Surrogate-model predictions

formula, method, ideal work of separation (W_sep) [J/m2]
R-3c NaNO3(10-14) on P63mc AlN(10-10), ML-estimated r2SCAN+rVV10, 1.19